According to ML-r2SCAN meta-GGA, orthorhombic calcium selenate (CaSeO4) (No. 60) has an αV/3 at 300 K of 11.7 10⁻⁶/K. At the ML-r2SCAN, quasi-harmonic to first order level, rhombohedral VScC2 (No. 166) shows a mean linear thermal expansion coefficient at 300 K from r2SCAN of 8.0 10⁻⁶/K. At the ML-r2SCAN+rVV10 level, Mg2Bi (I4/mmm) shows an αV/3 at 300 K of 21.3 10⁻⁶/K. At the ML-r2SCAN meta-GGA level, C7H9N3O4 (P-1) shows an αV/3 at 300 K of 21.6 10⁻⁶/K. According to ML-r2SCAN meta-GGA, tetragonal vanadium trialuminide (VAl3) (No. 139) has an αV/3 at 300 K of 9.3 10⁻⁶/K. According to ML-r2SCAN, quasi-harmonic to first order, tetragonal Sn2NiO6 (No. 136) has a mean linear thermal expansion coefficient at 300 K from r2SCAN of 4.9 10⁻⁶/K. According to ML-r2SCAN meta-GGA, tetragonal Ir5P3 (No. 140) has an αV/3 at 300 K of 7.4 10⁻⁶/K. According to ML-r2SCAN, quasi-harmonic to first order, Hf6C2As5 (C2/m) has a mean linear thermal expansion coefficient at 300 K from r2SCAN of 7.7 10⁻⁶/K. According to ML-r2SCAN meta-GGA, BeO (P63mc) has an αV/3 at 300 K of 5.0 10⁻⁶/K. According to ML-r2SCAN meta-GGA, monoclinic ordered Ta4.5Nb1.5Ru (No. 12) has an αV/3 at 300 K of 6.0 10⁻⁶/K. At the ML-r2SCAN meta-GGA level, orthorhombic CuZr20Mg3 (No. 67) shows an αV/3 at 300 K of 8.5 10⁻⁶/K. According to ML-r2SCAN, quasi-harmonic to first order, hexagonal Li10Si3Sb3 (No. 189) has a mean linear thermal expansion coefficient at 300 K from r2SCAN of 23.9 10⁻⁶/K. According to ML-r2SCAN+rVV10, PdGa2AsSe2 (I-4m2) has an αV/3 at 300 K of 6.8 10⁻⁶/K. According to ML-r2SCAN meta-GGA, Fe3Al13 (R3c) has an αV/3 at 300 K of 11.8 10⁻⁶/K. At the ML-r2SCAN, quasi-harmonic to first order level, orthorhombic Zn5Rb2P4 (No. 63) shows a mean linear thermal expansion coefficient at 300 K from r2SCAN of 17.6 10⁻⁶/K. At the ML-r2SCAN+U level, tetragonal MgCu2O4 (No. 88) shows an αV/3 at 300 K of 10.4 10⁻⁶/K. At the ML-r2SCAN, quasi-harmonic to first order level, ZrSc4Ti33Se24O8 (Cmcm) shows a mean linear thermal expansion coefficient at 300 K from r2SCAN of 10.6 10⁻⁶/K. At the ML-r2SCAN meta-GGA level, RaGe2O5 (Cmce) shows an αV/3 at 300 K of 10.6 10⁻⁶/K. At the ML-r2SCAN, quasi-harmonic to first order level, GdCoTe (F-43m) shows a mean linear thermal expansion coefficient at 300 K from r2SCAN of 13.5 10⁻⁶/K. At the ML-r2SCAN+U level, MgAu2O4 (I41/amd) shows an αV/3 at 300 K of 7.2 10⁻⁶/K. According to ML-r2SCAN meta-GGA, tetragonal Ba4Si3Ge5P10 (No. 122) has an αV/3 at 300 K of 11.7 10⁻⁶/K. At the ML-r2SCAN meta-GGA level, AgAuTe2 (Immm) shows an αV/3 at 300 K of 18.3 10⁻⁶/K. At the ML-r2SCAN, quasi-harmonic to first order level, LaVO4 (I41/amd) shows a mean linear thermal expansion coefficient at 300 K from r2SCAN of 3.3 10⁻⁶/K. According to ML-r2SCAN meta-GGA, orthorhombic ThGe (No. 62) has an αV/3 at 300 K of 9.9 10⁻⁶/K. At the ML-r2SCAN meta-GGA level, cubic Ta6Ac3Sr6Ge6C (No. 227) shows an αV/3 at 300 K of 10.2 10⁻⁶/K. According to ML-r2SCAN, quasi-harmonic to first order, cubic GaFe3 (No. 221) has a mean linear thermal expansion coefficient at 300 K from r2SCAN of 12.2 10⁻⁶/K. At the ML-r2SCAN, quasi-harmonic to first order level, Sr5Ca2Mg (Pbam) shows a mean linear thermal expansion coefficient at 300 K from r2SCAN of 19.9 10⁻⁶/K. At the ML-r2SCAN meta-GGA level, Ta2Nb6Ni3S21 (R3m) shows an αV/3 at 300 K of 10.8 10⁻⁶/K. At the ML-r2SCAN meta-GGA level, tetragonal IrBi2Ta (No. 83) shows an αV/3 at 300 K of 12.1 10⁻⁶/K. According to ML-r2SCAN, quasi-harmonic to first order, cubic CuMoHf2 (No. 225) has a mean linear thermal expansion coefficient at 300 K from r2SCAN of 8.0 10⁻⁶/K. According to ML-r2SCAN, quasi-harmonic to first order, tetragonal Ni4LaP2 (No. 136) has a mean linear thermal expansion coefficient at 300 K from r2SCAN of 12.7 10⁻⁶/K. At the ML-r2SCAN meta-GGA level, tetragonal Ru2SrO2 (No. 139) shows an αV/3 at 300 K of 9.1 10⁻⁶/K.